Q: What does ML-r2SCAN give for La(TeO₃)Cl (Pnma, orthorhombic)?
A: The ionic dielectric constant ε_ion is 7.7.

Q: What does ML-r2SCAN give for Ba₂La₂MgW₂O₁₂ (R-3, rhombohedral)?
A: The ionic dielectric constant ε_ion is 22.1.